Estimates, from a fitted model

Columns: ML-estimated lattice thermal conductivity κ_L [W/(m K)]; ML-estimated room-temperature thermal conductivity [W/(m K)]; ML-estimated Debye temperature [K]; ML-estimated melting temperature T_m [kelvin]; ML-estimated volume per atom V₀ [Å^3]
MnTb$_{6}$Te$_{2}$ (space group P$\bar{6}$2m) 2.7, 1.3, 194, 1641, 27.2
C4 Er1 Rh4 7.7, 12, 392, 1714, 12.01
ReSiB (space group P4/nmm) 25, 40, 622, 2307, 10.94
Zn$_{2}$VAl 12, 45, 474, 1393, 14.27
AgSb$_{2}$Se 0.51, 0.79, 180, 777, 25.7
Bi$_{2}$Ca$_{2}$Yb 1.9, 1.6, 181, 1534, 32.6
Mg$_{2.88}$Zn$_{0.12}$P$_{1.5}$Al$_{0.49}$Te$_{0.01}$ 2.6, 3.1, 453, 1428, 20.3
YbO$_{2}$Sb$_{2}$ (space group P$\bar{3}$m1) 3.4, 6.7, 232, 1472, 19.61